Estimated by a model fitted to DFT

With ML-predicted HSE06 hybrid DFT, we obtain for lithium at an interstitial site next to yttrium on the hafnium site (Li_i–Y_Hf) in hafnium oxide HfO2 (Pca21, No. 29) an E_bind (Y_Hf (q = -1) + Li_i (q = +1) → (Y_Hf-Li_i) (q = 0), positive means attraction) of 0.27 eV.